Estimated by a model fitted to DFT

Calculations on a Cu3Sn (001) (Pmmn)/ZrIr3 (100) (Pm-3m) junction with ML-predicted r2SCAN+rVV10 yield a work of separation of 3.9 J/m2.